Estimated by a model fitted to DFT

[ML-r²SCAN+rVV10] tetragonal Hf₂Ge (211) with an orthorhombic palladium monogermanide (101) overlayer: ideal work of separation = 3.03 J/m^2
[ML-r²SCAN+rVV10] cubic ZrMo₂ (110) with a cubic YbHg (110) overlayer: ideal work of separation = 2.84 J/m^2
[ML-r²SCAN+rVV10] cubic scandium dodecaboride (110) with a cubic ZrRu (110) overlayer: ideal work of separation = 4.43 J/m^2
[ML-r²SCAN+rVV10] tetragonal barium orthostannate (001) with a tetragonal molybdenum disilicide (101) overlayer (remark: this method failed a lab check: work of separation): ideal work of separation = 1.34 J/m^2
[ML-r²SCAN+rVV10] titanium dioxide (001) (anatase type) with a copper (111) overlayer (remark: this method failed a lab check: a work of adhesion's change between two substrates): ideal work of separation = 1.07 J/m^2
[ML-r²SCAN+rVV10] Pm-3m Ti3AlC(100) on C2/m Ni3Sn4(001): ideal work of separation = 3.32 J/m^2
[ML-r²SCAN+rVV10] orthorhombic barium zinc oxysulfide (011) with a trigonal zirconium ditelluride (0001) overlayer (remark: this method failed a lab check: work of separation): ideal work of separation = 0.38 J/m^2
[ML-r²SCAN+rVV10] fcc copper (111) with a cubic YPd₃ (100) overlayer: ideal work of separation = 3.24 J/m^2
[ML-r²SCAN+rVV10] Cmc21 Mg2PN3(100) on P-3m1 MgO2H2(0001): ideal work of separation = 1.2 J/m^2
[ML-r²SCAN+rVV10] Cmcm Zr3AlN(001) on I4/mmm Bi2O2Se(101) (remark: this method failed a lab check: work of separation): ideal work of separation = 2.48 J/m^2
[ML-r²SCAN+rVV10] CsCl-type TmTl (100) with a cubic Ba₃SnO (110) overlayer: ideal work of separation = 1.21 J/m^2
[ML-r²SCAN+rVV10] P4/mmm PdHg(101) on C2/c Nb2O5(100) (remark: this method failed a lab check: work of separation): ideal work of separation = 0.76 J/m^2
[ML-r²SCAN+rVV10] α-Cr₂O₃ (011̄2) with a tetragonal Nb₅Te₄ (110) overlayer (remark: this method failed a lab check: work of separation): ideal work of separation = 1.07 J/m^2
[ML-r²SCAN+rVV10] Pbcn W2C(101) on P-3m1 ThCu2P2(0001) (remark: this method failed a lab check: work of separation): ideal work of separation = 2.92 J/m^2
[ML-r²SCAN+rVV10] Cr(110) on YTaO4(010) (M′-fergusonite structure) (remark: this method failed a lab check: a work of adhesion's change between two substrates): ideal work of separation = 1.48 J/m^2
[ML-r²SCAN+rVV10] cubic hafnium nitride (100) with an orthorhombic V₃B₄ (110) overlayer: ideal work of separation = 2.76 J/m^2
[ML-r²SCAN+rVV10] trigonal Rb₂PtC₂ (101̄0) with a hexagonal zirconium (0001) overlayer (remark: this method failed a lab check: work of separation): ideal work of separation = 0.66 J/m^2
[ML-r²SCAN+rVV10] pyroxene-type BiGaO₃ (100) with a tetragonal Mo₅Ge₃ (100) overlayer (remark: this method failed a lab check: work of separation): ideal work of separation = 1.64 J/m^2
[ML-r²SCAN+rVV10] fluorite-type dysprosium dihydride (110) with an orthorhombic divanadium carbide (110) overlayer: ideal work of separation = 3.09 J/m^2
[ML-r²SCAN+rVV10] hexagonal tungsten diselenide (0001) with a rhombohedral indium fluoride (112̄0) overlayer: ideal work of separation = 0.33 J/m^2
[ML-r²SCAN+rVV10] monoclinic hafnium triselenide (001) with a hexagonal magnesium (101̄0) overlayer (remark: this method failed a lab check: work of separation): ideal work of separation = 0.99 J/m^2
[ML-r²SCAN+rVV10] rhombohedral diyttrium carbide (0001) with a delafossite PtCoO₂ (011̄2) overlayer: ideal work of separation = 3.98 J/m^2
[ML-r²SCAN+rVV10] trigonal MgBe₂N₂ (0001) with a cubic ScPtSb (110) overlayer: ideal work of separation = 0.65 J/m^2
[ML-r²SCAN+rVV10] I4/mmm In(110) on Pnma SnS(100) (remark: this method failed a lab check: work of separation): ideal work of separation = 0.45 J/m^2
[ML-r²SCAN+rVV10] β-Mg₂Si (110) with a hexagonal aluminum diboride (101̄2) overlayer (remark: this method failed a lab check: work of separation): ideal work of separation = 1.77 J/m^2
[ML-r²SCAN+rVV10] N-terminated antiperovskite-type Ti₃AlN (001) with a tin (100) overlayer (remark: this method has passed no lab check, and failed one on pairs that react): ideal work of separation = 2.01 J/m^2
[ML-r²SCAN+rVV10] I4/mmm WSi2(101) on P63/mmc WB2(0001): ideal work of separation = 4.79 J/m^2
[ML-r²SCAN+rVV10] cubic tin telluride (100) with an orthorhombic AuSn₄ (010) overlayer (remark: this method failed a lab check: work of separation): ideal work of separation = 0.66 J/m^2
[ML-r²SCAN+rVV10] tetragonal dihafnium silicide (001) with a bcc molybdenum (110) overlayer: ideal work of separation = 4.63 J/m^2
[ML-r²SCAN+rVV10] rhombohedral indium monoselenide (0001) with a rhombohedral MgAl₂Se₄ (0001) overlayer: ideal work of separation = 0.25 J/m^2
[ML-r²SCAN+rVV10] hexagonal niobium nitride (101̄2) with a tantalum nitride (101̄0) [P6̄m2] overlayer: ideal work of separation = 3.51 J/m^2
[ML-r²SCAN+rVV10] P4/nmm CuMnAs(100) on P213 CoSi(100): ideal work of separation = 2.64 J/m^2